Al6AgTe8S (P1) by ML-r2SCAN shifted to the HSE06 gap -> direct absorption coefficient at 589 nm 1.1 per μm
TlGaSe3 (P21/c) by ML-r2SCAN+rVV10 shifted to the HSE06 gap -> direct absorption coefficient at 589 nm 0.8 per μm